Rough figures, taken from calculations and perturbed at random

* polar orthorhombic HfO2 in Pca21, vacancy of Hf next to interstitial H: approximate HSE06 (remark: v_Hf–H_i(-5) may not be converged; v_Hf(-4) may not be converged; v_Hf can rearrange into a lower defect) energy released by the reaction v_Hf(-4) + H_i(-1) → v_Hf–H_i(-5) 0.04 eV
* 4H-SiC, S occupying one C site immediately neighbouring F at an interstitial site: approximate HSE06 binding energy with the Fermi level at the conduction band's bottom 0.83 eV
* α-Al2O3 in R-3c, Si_Al-O_i complex: approximate HSE06 (remark: some electrons of Si_Al(-3) may be the host's own) binding energy at E_F = the conduction band's bottom 0.05 eV
* GaN, Be in interstitial configuration with charge +2, wurtzite: approximate r2SCAN migration barrier (within the (0 0 1) plane) 0.86 eV
* monoclinic ZrO2, nearest-neighbor pair of Cl on the O site and C substituting for O: approximate HSE06 (remark: a level of C_O–Cl_O may be missing) association energy for C_O(-2) + Cl_O(0) → C_O–Cl_O(-2) -0.03 eV
* Hf0.5Zr0.5O2 in hafnia's polar orthorhombic form, with Hf and Zr in alternate (001) planes, Ga_Hf substitutional defect paired with W at a site normally held by Hf at nearest-neighbour distance: approximate HSE06 (remark: some electrons of Ga_Hf–W_Hf(-4) may be the host's own; a level of Ga_Hf–W_Hf may be missing) ε(-2/-4) − E_V 5.03 eV
* α-quartz SiO2, Al in place of one Si atom: approximate HSE06 thermodynamic charge transition level (+1/0) from the valence band 0.09 eV